Estimated by a model fitted to DFT

compound & space group & system & functional & remark & result \\
\hline
monoclinic ZrO2 & - & Li on Zr's site next to interstitial O & ML-predicted HSE06 & shallow levels aren't counted & position of the -3/-5 level above the VBM 3.14 eV \\
wurtzite AlN & P63mc & interstitial Be beside S on the N site & ML-predicted HSE06 & - & binding energy (positive if they attract) (S_N(+1) + Be_i(+2) → S_N–Be_i(+3)) -1.17 eV \\
α-Al2O3 & R-3c & first-neighbour pair formed by W on the Al sublattice and Nb occupying one Al site & ML-estimated HSE06 & - & complex binding energy, Nb_Al(-1) + W_Al(-2) → Nb_Al–W_Al(-3) 1.14 eV \\
tungstenite (WS2) & P63/mmc & complex of As replacing a S atom and a Cr_i interstitial & ML-predicted HSE06 & - & association energy for As_S(-1) + Cr_i(+1) → As_S–Cr_i(0) 0.72 eV \\
anatase (TiO2) & - & P_Ti-Se_O complex & ML-predicted HSE06 & - & complex binding energy, P_Ti(+1) + Se_O(0) → P_Ti–Se_O(+1) 0.63 eV \\
α-quartz SiO2 & - & complex of F substituting for O and Nb on the Si site & ML-predicted HSE06 & - & fixed-charge binding energy (q = 0) 2.3 eV \\
bulk hexagonal BN & - & nearest-neighbor pair of a Cl_i interstitial and F on the N site & surrogate HSE06 & shallow levels aren't counted & 0/-1 charge-state transition energy above the VBM 4.41 eV \\
GaSb & - & 0 state of Sn atom at an interstitial site, zinc-blende & estimated HSE06 & - & rate-limiting migration barrier 0.75 eV \\
rutile SnO2 & - & Li interstitial immediately neighbouring Se substituting for O & estimated HSE06 & shallow levels aren't counted & +5/+3 ionization level above the VBM 0.24 eV \\
bixbyite In2O3 & - & first-neighbour pair formed by Se occupying one O site and substitutional B on the In site & ML-HSE06 & - & binding energy associated with B_In(0) + Se_O(0) → B_In–Se_O(0) 1.11 eV \\
In0.5Ga0.5As, with In and Ga in alternate (001) planes (the real alloy is mostly random) & - & Sc occupying one In site next to one P atom in place of a host As atom & estimated HSE06 & - & complex binding energy for total charge 0 0.04 eV \\
β-Ga2O3 & - & gallium atom at an interstitial site paired with interstitial sodium & ML-estimated HSE06 & shallow levels aren't counted & transition level above valence band (+4/+2) 3.22 eV \\
diamond cubic Si & Fd-3m & Te on the Si site next to interstitial Cr & ML-predicted HSE06 & shallow levels aren't counted & thermodynamic +2/+1 level above the valence band 0.47 eV \\
rutile GeO2 & P42/mnm & N_O-P_O pair & ML-estimated HSE06 & - & complex binding energy, N_O(0) + P_O(-1) → N_O–P_O(-1) 0.39 eV \\
Si2N2O & Cmc21 & Al_Si-W_Si complex & ML-estimated HSE06 & - & neutral-state association energy 3.02 eV \\
AlAs & F-43m & Ca migration by the interstitial mechanism, zinc-blende, charge +2 & ML-estimated r2SCAN & - & long-range migration barrier 1.56 eV \\